Compound & Functional & Remark & Result \\
\hline
PbTi0.25Ge0.75O3/calcium titanate heterojunction (substrate: LaAl0.25Sc0.75O3(001)) & an ML model of a dielectric-dependent hybrid with spin–orbit coupling & this method failed a lab check & CBO (CaTiO3 − PbTi0.25Ge0.75O3) 0.36 eV \\
β-Al1.5Ga0.5O3/β-AlIn0.25Ga0.75O3 heterojunction (substrate: β-Al0.75In0.25GaO3(010)) & an ML model of a dielectric-dependent hybrid with spin–orbit coupling & this method failed a lab check & CBO (β-AlIn0.25Ga0.75O3 − β-Al1.5Ga0.5O3) -0.87 eV \\
β-Al1.5In0.5O3/β-Al0.75In0.25GaO3 heterojunction (substrate: β-Ga2O3(001)) & an ML model of a dielectric-dependent hybrid with spin–orbit coupling & this method failed a lab check & CBO (β-Al0.75In0.25GaO3 − β-Al1.5In0.5O3) -0.36 eV \\
SrHf0.75Ti0.25O3/K0.5Ag0.5Ta0.5Nb0.5O3 on LaSc0.5In0.5O3(001) & an ML model of a dielectric-dependent hybrid with spin–orbit coupling & this method failed a lab check & CBO (K0.5Ag0.5Ta0.5Nb0.5O3 − SrHf0.75Ti0.25O3) -1.28 eV \\
Sr0.5Ca0.5SnO3/lead metastannate heterojunction (substrate: LaScO3(001)) & an ML model of a dielectric-dependent hybrid with spin–orbit coupling & this method failed a lab check & CBO (PbSnO3 − Sr0.5Ca0.5SnO3) -0.13 eV \\
strontium stannate/potassium tantalate heterojunction (substrate: SrHfO3(001)) & an ML model of a dielectric-dependent hybrid with spin–orbit coupling & this method failed a lab check & CBO (KTaO3 − SrSnO3) 0.03 eV \\
β-Al0.5In0.25Ga1.25O3/β-Al1.5In0.25Ga0.25O3 heterojunction (substrate: β-Ga2O3(010)) & an ML model of a dielectric-dependent hybrid with spin–orbit coupling & this method failed a lab check & CBO (β-Al1.5In0.25Ga0.25O3 − β-Al0.5In0.25Ga1.25O3) 0.74 eV \\
β-Al0.75In0.5Ga0.75O3/β-Al1.5Ga0.5O3 heterojunction (substrate: β-Ga2O3(001)) & an ML model of a dielectric-dependent hybrid with spin–orbit coupling & this method failed a lab check & CBO (β-Al1.5Ga0.5O3 − β-Al0.75In0.5Ga0.75O3) 1.20 eV \\
β-Al0.25In0.25Ga1.5O3/β-In0.25Ga1.75O3 heterojunction (substrate: β-Al0.75Ga1.25O3(−201)) & an ML model of a dielectric-dependent hybrid with spin–orbit coupling & this method failed a lab check & CBO (β-In0.25Ga1.75O3 − β-Al0.25In0.25Ga1.5O3) -0.16 eV \\
AgNbO3/Ba0.5Sr0.5ZrO3 on SrHfO3(001) & an ML model of a dielectric-dependent hybrid with spin–orbit coupling & this method failed a lab check & CBO (Ba0.5Sr0.5ZrO3 − AgNbO3) 2.21 eV \\
lead zirconate/BiAlO3 heterojunction (substrate: LSAT(001)) & an ML model of a dielectric-dependent hybrid with spin–orbit coupling & this method failed a lab check & CBO (BiAlO3 − PbZrO3) -0.75 eV \\
PbSnO3/K0.5Ag0.5SbO3 on GdScO3(001) & an ML model of a dielectric-dependent hybrid with spin–orbit coupling & this method failed a lab check & CBO (K0.5Ag0.5SbO3 − PbSnO3) -2.04 eV \\
β-Al1.5In0.5O3/β-Al0.75In0.25GaO3 heterojunction (substrate: β-In0.25Ga1.75O3(001)) & an ML model of a dielectric-dependent hybrid with spin–orbit coupling & this method failed a lab check & CBO (β-Al0.75In0.25GaO3 − β-Al1.5In0.5O3) -0.39 eV \\
PbHf0.75Ge0.25O3/silver niobate heterojunction (substrate: CaSnO3(001)) & an ML model of a dielectric-dependent hybrid with spin–orbit coupling & this method failed a lab check & CBO (AgNbO3 − PbHf0.75Ge0.25O3) -0.93 eV \\
lead titanate/lanthanum aluminate heterojunction (substrate: SrSnO3(001)) & an ML model of a dielectric-dependent hybrid with spin–orbit coupling & this method failed a lab check & CBO (LaAlO3 − PbTiO3) 1.84 eV \\
K0.5Ag0.5NbO3/Ba0.5Sr0.5Zr0.75Sn0.25O3 heterojunction (substrate: SrTiO3(001)) & an ML model of a dielectric-dependent hybrid with spin–orbit coupling & this method failed a lab check & CBO (Ba0.5Sr0.5Zr0.75Sn0.25O3 − K0.5Ag0.5NbO3) 2.67 eV \\